1. Al$_{48}$Fe$_7$Au (I4$_1$/a): ML-r2SCAN meta-GGA bulk modulus 104 GPa
2. Nb$_2$VCu$_6$Ge$_3$ (Pmmn): ML-r2SCAN meta-GGA bulk modulus 162 GPa
3. Hf$_{10}$Cu$_{12}$Pd$_{15}$Pt$_8$ (Cm): ML-r2SCAN meta-GGA bulk modulus 189 GPa
4. Dy$_2$Co$_3$Si$_5$ (Ibam): ML-r2SCAN meta-GGA bulk modulus 152 GPa